Surrogate-model predictions

Formula	Symmetry	System	Theory	Remark	Result
3C-SiC	-	complex of N at a Si site and a Be_i interstitial	ML-HSE06	-	stabilization energy of the pair in N_Si(0) + Be_i(0) → N_Si–Be_i(0) 2.48 eV
zircon, ZrSiO4	-	Sn at a site normally held by Zr and Al on the Si sublattice side by side	estimated HSE06	-	binding energy associated with Al_Si(0) + Sn_Zr(0) → Al_Si–Sn_Zr(0) 0.23 eV
beta-Ga2O3	C2/m	Fe on Ga's site next to Mo on Ga's site	surrogate HSE06	-	energy gain upon Fe_Ga(0) + Mo_Ga(0) → Fe_Ga–Mo_Ga(0) 0.1 eV
bixbyite In2O3	-	Sn on In's site next to interstitial K	estimated HSE06	-	pair binding energy (Sn_In(+1) + K_i(+1) → Sn_In–K_i(+2)) -0.32 eV
wurtzite GaN	P63mc	Sb on Ga's site next to interstitial O	ML-predicted HSE06	-	reaction energy gain for Sb_Ga(+2) + O_i(-2) → Sb_Ga–O_i(0) 1.98 eV
zinc-blende ZnS	F-43m	Fe interstitial paired with a single La atom replacing Zn at nearest-neighbour distance	estimated HSE06	-	binding energy of the neutral pair 0.18 eV
periclase (MgO)	-	Nb_Mg-F_i complex	ML-HSE06	shallow levels aren't counted	ε(+1/0) − E_V 4.17 eV
CuAu-I ordered InGaAs2	P-4m2	cobalt interstitial beside magnesium at an indium site, an ordered alloy	surrogate HSE06	shallow levels aren't counted	ε(+1/0) − E_V 0.36 eV
zinc-blende GaAs	F-43m	interstitial C beside I in place of one As atom	surrogate HSE06	-	energy gain upon I_As(+2) + C_i(-1) → I_As–C_i(+1) 0.99 eV
HfZrO4	Pc	Y-on-Hf substitution next to a single Ag atom replacing Hf, an ordered alloy	ML-predicted HSE06	shallow levels aren't counted	transition level below conduction band (-2/-3) 3.74 eV
monoclinic HfO2	P21/c	N_O-N_i complex	ML-estimated HSE06	-	binding energy of the complex formed via N_O(+4) + N_i(+2) → N_O–N_i(+6) -0.49 eV
β-Si3N4	-	N monovacancy in the first coordination shell of a vacant Si site	estimated HSE06	shallow levels aren't counted	ε(-1/-2) measured down from the conduction band edge 3.26 eV
hcp Co	-	S(Co) diffusing via V(Co)	surrogate r2SCAN	-	hopping barrier for long-range diffusion 0.81 eV
hexagonal La2O3	-	complex of a Cu_i interstitial and a Ni atom at an interstitial site	ML-estimated HSE06	shallow levels aren't counted	transition level below conduction band (-1/-2) 0.21 eV
B3 AlAs	-	interstitial Cr beside Ti on the Al site	ML-estimated HSE06	-	neutral-state association energy 0.58 eV
bulk 2H-MoS2	-	Ge_Mo substitutional defect directly beside an interstitial Be atom	ML-estimated HSE06	-	energy gain upon Ge_Mo(-2) + Be_i(+2) → Ge_Mo–Be_i(0) 2.36 eV
zinc-blende CdTe	-	Li replacing a Cd atom beside Br replacing a Te atom	estimated HSE06	-	binding energy with pair and constituents neutral 2.12 eV
zircon-type HfSiO4	-	1NN complex of Sc on the Hf sublattice with substitutional Mo on the Hf site	surrogate HSE06	shallow levels aren't counted	+1/0 level, VBM-referenced 2.85 eV
anatase (TiO2)	-	Zn_Ti-N_i pair	ML-estimated HSE06	shallow levels aren't counted	transition level for 0/-1 relative to the VBM 2.52 eV
TaN	-	Sn substituting Ta and migrating via a Ta vacancy, WC-type	ML-estimated r2SCAN	-	migration barrier 3.61 eV
orthorhombic Si2N2O	-	complex of substitutional Hf on the Si sublattice and a N atom at an interstitial site	surrogate HSE06	shallow levels aren't counted	ε(+2/+1) − E_V 0.41 eV
fluorite CeO2	-	complex of magnesium on the cerium site and the oxygen vacancy	ML-predicted HSE06	-	binding energy associated with Mg_Ce(0) + v_O(+2) → Mg_Ce–v_O(+2) 0.9 eV
h-BN	P63/mmc	C_N-P_B pair	ML-HSE06	-	binding energy (Fermi level at mid-gap) 3.62 eV
wurtzite BeO	P63mc	C substituting for Be adjacent to interstitial Cu	ML-predicted HSE06	shallow levels aren't counted	(+3/+1) level measured from the valence band maximum 3.86 eV